BaGeI4 (space group P4/nmm) by ML-r²SCAN+rVV10 -> effective electron mass in the c direction 8.6 m₀
C15H14Sn2 (space group Fdd2) by ML-r²SCAN+rVV10 -> effective electron mass in the c direction 3.0 m₀